Q: What does ML-r²SCAN+rVV10 with HSE06 band edges give for carbon on the nitrogen site in O28H16Cu2FeN12 [P-1] (remark: further charges may be stable)?
A: The trap depth Ec − Et (+/0) is 2.26 eV.

Task: estimate the ML-r²SCAN result for Mg3Ti7Sn3C2O24 [R3].
Answer: estimated Eg^dir 2.31 eV

Q: What does ML-r²SCAN+U give for Sr5NbCu6BiO18 [Pna2_1]?
A: The estimated Eg^dir is 0.89 eV.

Q: What does ML-r²SCAN give for SrCa2(CO3)2Br2 [Cmcm] (at 300 K)?
A: The lattice thermal conductivity including grain-boundary scattering (100 nm grains) is 1.24 W m-1 K-1.

Task: estimate the ML-r²SCAN result for Mo5N6 [P6_3/mcm].
Answer: absorption cross section per unit volume of a small sphere in water from 400 to 700 nm 9.9 μm²/μm³

Task: estimate the ML-HSE result for TlSnSBr [R-3m].
Answer: estimated min. direct gap (incl. SOC) 1.18 eV

Q: What does ML-r²SCAN+rVV10 give for Ge2Si2IBr [P2/m]?
A: The width of the largest phonon bandgap is 46 1/cm.

Q: What does ML-r²SCAN+rVV10 give for K3IBr2 [P-3m1]?
A: The energy distance from the lowest conduction band to the next is 1.57 eV.

Task: estimate the ML-r²SCAN+rVV10 with HSE06 band edges result for Sr (0001) on CdTe (110) (remark: this method failed a lab check).
Answer: p-type barrier height 1.22 eV

Q: What does ML-r²SCAN give for Zn2Hf3As2O13 [P-1]?
A: The volume is 11.3 Å³/atom.

Q: What does ML-r²SCAN+rVV10 give for CuCoAuSe3 [Pca21]?
A: The Re εr at 633 nm wavelength is 4.5.

Task: estimate the ML-r²SCAN result for La3CoSc3Si2 [P-62m].
Answer: Im ε_inter at ħω = 0.75 eV 36.4

Task: estimate the ML-r²SCAN result for Ag2Au2In [P4/mbm].
Answer: R(633 nm) 81.6 %

Task: estimate the ML-HSE06 + SOC result for the GaSb0.125As0.875/AlAs heterojunction on a (001) GaP0.625Sb0.375 substrate.
Answer: estimated bandgap of GaAs0.875Sb0.125 1.02 eV

Task: estimate the ML-HSE result for C5H6ClN3F2 [P-1].
Answer: bandgap calculated with spin–orbit coupling (SOC) 4.50 eV

Task: estimate the ML-r²SCAN result for Pd2SeIn [Fm-3m].
Answer: negative of the ratio of the real to the imaginary part of the permittivity at 633 nm 0.11